a-Nb₀.₄₆Zr₀.₂₃Ti₀.₁₇La₀.₁₄O₂.₁₆
functional: ML-r2SCAN+rVV10
remark: a learned potential made the glass
material density: 4.97 g/cc

Na2CuSiO4 (space group P42/m), Cl on O's site, in the growth that favours it most
functional: ML-r2SCAN with HSE06 band edges
remark: further charges may be stable
defect formation energy at mid-gap: 2.23 eV

Cd₂TeS (space group I4̄2d, tetragonal), S and Te on each other's sites, charge: 0
functional: ML-r2SCAN+rVV10
E_f (close antisite pair): -0.01 eV

PbUO4 (space group Pbcm), N on O's site
functional: ML-hybrid DFT (HSE06)
remark: further charges may be stable
(+/0) CTL above the VBM: 0.63 eV

Nb(100) on a GaSb(110) substrate
functional: ML-r2SCAN+rVV10
remark: this method failed a lab check
work of separation: 2.62 J/m^2

a-Si₀.₅₄B₀.₂₃Zr₀.₁₄Al₀.₀₉O₁.₈₄
functional: ML-r2SCAN+rVV10
remark: a learned potential made the glass
modulus of elasticity: 59 GPa

amorphous Ge44As28Se28
functional: ML-r2SCAN with HSE06's shift
remark: a learned potential made the glass; this method failed a lab check
predicted Eg (Tauc): 0.61 eV

intermetallic CaIrGa₆ (space group I4/mmm, tetragonal), (101) surface plane
functional: ML-DFT (r2SCAN)
work function Φ: 3.70 eV

single-layer ZrS₂ supported on In(101)
functional: ML-r2SCAN+rVV10 with HSE06 band edges
remark: this method failed a lab check
Schottky barrier height for electrons: 0.28 eV

NaLi₂ThAuS₄ (space group P1, triclinic)
functional: ML-DFT (r2SCAN)
E_form: -1.48 eV/atom

Zn₆H₂₁C₆ClO₃ (space group P1, triclinic)
functional: ML-hybrid DFT (HSE06)
predicted electronic band gap: 5.08 eV

Li₁₂PtMo₅O₂₄ (lithium platinum molybdenum oxide) (space group P1, triclinic)
functional: ML-hybrid DFT (HSE06)
predicted electronic band gap: 2.83 eV

GdCr3BiS12 (space group P-1), Cr on Gd's site
functional: ML-DD-RSH-CAM
remark: further charges may be stable
(0/−) CTL above the VBM: 0.83 eV

single-layer PbI₂ supported on Td-WTe₂
functional: ML-r2SCAN+rVV10 with HSE06 band edges
remark: this method failed a lab check
Schottky barrier height for electrons: 0.41 eV

ZnGeAsP (space group Cc), Li on Zn's site
functional: ML-r2SCAN with HSE06 band edges
remark: further charges may be stable
(0/−) CTL above the VBM: 0.01 eV

film of SrS(100) on TlAgTe(101)
functional: ML-r2SCAN+rVV10 with HSE06 band edges
VBO (SrS relative to TlAgTe): -1.37 eV